Surrogate-model predictions for possibly hypothetical materials.

[ML-DFT-HSE06] melilite-type CuSr2Si2O7: estimated bandgap energy = 3.8 eV
[ML-RPBE] Sc12In4B10C [P-6m2], (20-21) surface: *OH adsorption energy ΔE from RPBE = -2.2 eV
[ML-RPBE] orthorhombic Ni5SrSi2(103) surface [Immm]: *CO adsorption energy ΔE from RPBE = -1.7 eV
[ML-DD-RSH-CAM with spin-orbit coupling] trigonal Hg3GeS2F6 [P-3m1]: estimated bandgap energy = 5.8 eV